Ti3Si2SnO4F16 (C2/c) was studied in ML-r²SCAN+rVV10, where its distance to the next valence band equals 0.001 eV.

La5Ga3Fe2O15 (R3c) was studied in ML-r2SCAN meta-GGA, where its largest longitudinal e equals 1.20 C/m².